Machine-learning estimates, not calculations

Q: What does ML-r2SCAN+rVV10 give for Pm-3m ScAl3(100) on P4/mbm Hf3Si2(100)?
A: The work of separation per unit area is 2.96 J m-2.

Task: estimate the ML-r2SCAN+rVV10 result for P6/mmm MgB2(10-11) on P63/mmc Al5C3N(0001) (remark: this method failed a lab check: work of separation).
Answer: work of separation per unit area 1.54 J m-2

Q: What does ML-r2SCAN+rVV10 give for Pnnm OsSb2(010) on I4/mmm SnF4(001)?
A: The work of separation per unit area is 0.3 J m-2.

Task: estimate the ML-r2SCAN+rVV10 result for cubic Be2C(111)/orthorhombic DyCl3(001).
Answer: work of separation per unit area 0.28 J m-2

Q: What does ML-r2SCAN+rVV10 give for orthorhombic Cu2MgSiSe4(010)/hexagonal LiNbO2(0001)?
A: The work of separation per unit area is 0.52 J m-2.

Task: estimate the ML-r2SCAN+rVV10 result for tetragonal Ta2B(211)/hexagonal Nb2GaC(0001).
Answer: work of separation per unit area 5.38 J m-2

Q: What does ML-r2SCAN+rVV10 give for cubic YbIn(111)/cubic ZrRu(111)?
A: The work of separation per unit area is 3.36 J m-2.

Task: estimate the ML-r2SCAN+rVV10 result for tetragonal Zr2Si(101)/cubic TmAu(111).
Answer: work of separation per unit area 2.8 J m-2

Q: What does ML-r2SCAN+rVV10 give for P42/mbc SeO2(100) on R-3m B(10-11)?
A: The work of separation per unit area is 1.55 J m-2.

Task: estimate the ML-r2SCAN+rVV10 result for orthorhombic CrB(021)/orthorhombic TiSi(210).
Answer: work of separation per unit area 4.51 J m-2

Task: estimate the ML-r2SCAN+rVV10 result for P63/mmc Nb2AlC(0001) on Pnma GeS(100) (remark: this method failed a lab check: work of separation).
Answer: work of separation per unit area 3.11 J m-2

Q: What does ML-r2SCAN+rVV10 give for P4/nmm CaHBr(001) on P42/mnm MnO2(100)?
A: The work of separation per unit area is 0.31 J m-2.

Task: estimate the ML-r2SCAN+rVV10 result for Cmcm TaB(010) on P-421c Pd4S(001).
Answer: work of separation per unit area 5.44 J m-2

Q: What does ML-r2SCAN+rVV10 give for tetragonal TaP(001)/cubic ZnSe(110) (remark: this method failed a lab check: work of separation)?
A: The work of separation per unit area is 2.32 J m-2.

Task: estimate the ML-r2SCAN+rVV10 result for cubic Ag(110)/cubic Nb3Al2C(110).
Answer: work of separation per unit area 2.8 J m-2

Task: estimate the ML-r2SCAN+rVV10 result for cubic MgAg(111)/tetragonal YB4(100).
Answer: work of separation per unit area 2.24 J m-2